{"compound": "monoclinic La3B2N5", "space_group": "P2_1/c, no. 14", "method": "ML-DD-r²SCANH with spin-orbit coupling", "excess of the least direct gap over the band gap by DD-r2SCANH [eV]": 0.073}
{"compound": "tetragonal La5Ag2Bi5Te16", "space_group": "P4cc, no. 103", "method": "ML-DD-r²SCANH with spin-orbit coupling", "excess of the least direct gap over the band gap by DD-r2SCANH [eV]": 0.070}